hexagonal Sr₁₀Ni₇Si₃ (P6₃/mcm)
functional: ML-r²SCAN
root mean square (RMS) electron velocity on the Fermi surface: 2.21 ×10⁵ m/s